Output of a DFT surrogate for real and hypothetical materials (not first-principles results)

Ba2GaSi3 (R-3) | ML-r2SCAN | highest plasma frequency: 3.33 eV
triclinic Zr5PaZnFe6 (P1) | ML-r2SCAN | highest plasma frequency: 2.13 eV
hexagonal Ca3F (P63/m) | ML-r2SCAN | highest plasma frequency: 2.90 eV
tetragonal Nd5IrCa2 (I4/mcm) | ML-r2SCAN | highest plasma frequency: 2.09 eV
tetragonal ordered Hf0.5Ti1.5Al (P4/mmm) | ML-r2SCAN | highest plasma frequency: 3.19 eV
tetragonal Bi2VTc9 (P4/mmm) | ML-r2SCAN | highest plasma frequency: 4.11 eV
orthorhombic Gd5ScInSi5 (Cmmm) | ML-r2SCAN | highest plasma frequency: 2.58 eV
monoclinic La6MgIn2 (C2/m) | ML-r2SCAN | highest plasma frequency: 2.78 eV
orthorhombic ordered LaAl0.5Ga1.5 (Pmm2) | ML-r2SCAN | highest plasma frequency: 3.89 eV
hexagonal BaCo2La9 (P6/mmm) | ML-r2SCAN | highest plasma frequency: 2.29 eV
orthorhombic SrNAl4 (Pmma) | ML-r2SCAN | highest plasma frequency: 4.70 eV
tetragonal Rh2Sn9Au (P4/mmm) | ML-r2SCAN | highest plasma frequency: 4.29 eV
monoclinic MnAg2Pt8 (C2/m) | ML-r2SCAN | highest plasma frequency: 3.29 eV
orthorhombic Ca5Sc4Zn4 (Pnnm) | ML-r2SCAN | highest plasma frequency: 1.93 eV
tetragonal Y2Ni2Rh4C (I4/mmm) | ML-r2SCAN | highest plasma frequency: 3.71 eV
Zr4Co6Ni4Ir2Rh (Amm2) | ML-r2SCAN | highest plasma frequency: 2.69 eV
Y6Si2CTe3 (C2/m) | ML-r2SCAN+rVV10 | highest plasma frequency: 1.53 eV
monoclinic Mo3Zn4Si2 (C2) | ML-r2SCAN | highest plasma frequency: 2.78 eV
Ca4Ni2CuAg (R-3m) | ML-r2SCAN | highest plasma frequency: 4.52 eV
orthorhombic Pd6InSc5 (Cmmm) | ML-r2SCAN | highest plasma frequency: 5.34 eV
rhombohedral Ca2Pd6BSb (R-3m) | ML-r2SCAN | highest plasma frequency: 3.47 eV
Ta7SiNi2Ge8Pt (Pmm2) | ML-r2SCAN | highest plasma frequency: 2.71 eV
tetragonal Y9Bi5O5 (P4/n) | ML-r2SCAN+rVV10 | highest plasma frequency: 2.80 eV
tetragonal Nb4FeSi (P4/mcc) | ML-r2SCAN | highest plasma frequency: 2.20 eV
Hf13Sn9Pd2Rh (I4/mmm) | ML-r2SCAN | highest plasma frequency: 3.02 eV
tetragonal Mn9Ge2Sb (P-421m) | ML-r2SCAN | highest plasma frequency: 2.68 eV
Ce6GdW5O20 (P-6) | ML-r2SCAN | highest plasma frequency: 0.61 eV
orthorhombic Sr2CuIn5 (Cmcm) | ML-r2SCAN | highest plasma frequency: 3.89 eV
CaCrRuP2 (I-4m2) | ML-r2SCAN | highest plasma frequency: 3.60 eV
triclinic HfMgZr3Al (P1) | ML-r2SCAN | highest plasma frequency: 2.61 eV
tetragonal Sr4Pd4Si (P42/n) | ML-r2SCAN | highest plasma frequency: 2.73 eV
tetragonal Nb5GaSn2 (I4/mcm) | ML-r2SCAN | highest plasma frequency: 3.18 eV